Output of a DFT surrogate for materials that may not exist (not first-principles results)

| Crystal | Symmetry | System | Theory | Remark | Result |
|---|---|---|---|---|---|
| BaLi2SnTe4 | P3121 | - | ML-r2SCAN meta-GGA | - | static εr 11.1 |
| amorphous As₄₀Ge₅Se₁₁Te₄₄ | - | - | ML-r²SCAN+D3 | a learned potential made the glass | per-atom formation energy 0.09 eV/atom |
| monoclinic F₁₀FePtTl₆ | P2/m | - | ML-HSE06 hybrid DFT | - | high-frequency relative permittivity 3.53 |
| hexagonal Ga₉Ir₂Ru | P6₃/mmc | (0001) slab | an ML model of the study of adsorption in HSE06 (starting from r²SCAN's structures) | - | ΔE_C* (HSE06) 3.66 eV |
| tetragonal B₂EuIrPt | P4̄2m | - | ML-r2SCAN meta-GGA | - | ΔHf -0.71 eV/atom |
| Tl2SnAs2S6 | P-3 | - | ML-r2SCAN meta-GGA | - | κL (avg., isotopically pure, 300 K, r2SCAN-BTE) 0.59 W/m·K |
| tetragonal B₂CoIr₂MnZr₂ | P4̄m2 | - | ML-r2SCAN meta-GGA | - | plasma energy ħω_p 2.62 eV |
| tetragonal Co₅Pt₇ | P4/mmm | - | ML-r2SCAN meta-GGA | - | estimated Eg 0.00 eV |